Output of a DFT surrogate (not calculations):

At the ML model of the study of a defect (r2SCAN, against HSE06's band edges) level, rhodium incorporated on the silicon sublattice (RhSi) in As4 Be1 Cd1 Si2 (I-4) (remark: further charges may be stable) shows a ΔEf of the defect at midgap under optimal growth conditions for its formation of 2.1 eV.

At the ML model of the study of a defect (r2SCAN+rVV10, against HSE06's band edges) level, arsenic incorporated on the tellurium sublattice (AsTe) in Cd2 Mg1 Te4 Zn1 (I-4) (remark: further charges may be stable) shows a ΔEf of the defect at midgap under optimal growth conditions for its formation of 0.5 eV.

According to an ML model of the study of a defect (r2SCAN+rVV10, against HSE06's band edges), interstitial Zn in In3GaAs4 (P-43m) (remark: further charges may be stable) has a ΔEf of the defect at midgap under optimal growth conditions for its formation of 1.0 eV.

At the ML model of the study of a defect (r2SCAN, against HSE06's band edges) level, a hydrogen interstitial defect (H_i) in Cd1 Mg1 P4 Si2 (I-4) (remark: further charges may be stable) shows a ΔEf of the defect at midgap under optimal growth conditions for its formation of 1.4 eV.

According to ML-r2SCAN with HSE06 band edges, Pd on In's site in ZrAuIn (F-43m) (in the growth that favours it most) (remark: further charges may be stable) has a defect formation enthalpy with the Fermi energy at midgap of 2.7 eV.

At the ML-r2SCAN+rVV10 with HSE06 band edges level, O vacancy in Zr2RuO6 (P1) (in the growth that favours it most) (remark: further charges may be stable) shows a defect formation enthalpy with the Fermi energy at midgap of 1.7 eV.

At the ML model of the study of a defect (r2SCAN, against HSE06's band edges) level, interstitial Au in CaO (Fm-3m) (remark: further charges may be stable) shows a ΔEf of the defect at midgap under optimal growth conditions for its formation of 7.1 eV.

According to ML-r2SCAN with HSE06 band edges, lithium incorporated on the magnesium sublattice (LiMg) in Ge3 Mg2 O8 (C2/m) (in the growth that favours it most) (remark: further charges may be stable) has a defect formation enthalpy with the Fermi energy at midgap of 0.6 eV.

At the ML-r2SCAN with HSE06 band edges level, Te on S's site in Cu3NbTe2S2 (Cmm2) (in the growth that favours it most) (remark: further charges may be stable) shows a defect formation enthalpy with the Fermi energy at midgap of 0.0 eV.

According to ML-r2SCAN with HSE06 band edges, Sm incorporated on the Al sublattice in Al₂O₃ (aluminium oxide) (R3̄c) (growth conditions most conducive to defect formation) (remark: further charges may be stable) has a defect formation enthalpy with the Fermi energy at midgap of 3.7 eV.

At the ML-r2SCAN+rVV10 with HSE06 band edges level, interstitial H in AuInCr4S8 (F-43m) (in the growth that favours it most) (remark: further charges may be stable) shows a defect formation enthalpy with the Fermi energy at midgap of 1.4 eV.

According to ML-r2SCAN with HSE06 band edges, aluminum incorporated on the tin sublattice (AlSn) in inverse spinel Zn2SnO4 (P4122) (in the growth that favours it most) (remark: further charges may be stable) has a defect formation enthalpy with the Fermi energy at midgap of 1.2 eV.

At the ML-r2SCAN with HSE06 band edges level, a gallium-on-aluminum antisite (GaAl) in ordered Ga0.875Al0.125As (F-43m) (in the growth that favours it most) (remark: further charges may be stable) shows a defect formation enthalpy with the Fermi energy at midgap of -0.1 eV.

At the ML-r2SCAN with HSE06 band edges level, substitutional phosphorus (PSi) in Si (P63/mmc) (in the growth that favours it most) (remark: further charges may be stable) shows a defect formation enthalpy with the Fermi energy at midgap of 0.4 eV.

According to an ML model of the study of a defect (r2SCAN, against HSE06's band edges), interstitial H in CaZrO3 (Pnma) (remark: further charges may be stable) has a ΔEf of the defect at midgap under optimal growth conditions for its formation of 0.7 eV.

According to ML-r2SCAN with HSE06 band edges, K on Ba's site in BaY2PtO5 (P42/nnm) (in the growth that favours it most) (remark: further charges may be stable) has a defect formation enthalpy with the Fermi energy at midgap of -0.9 eV.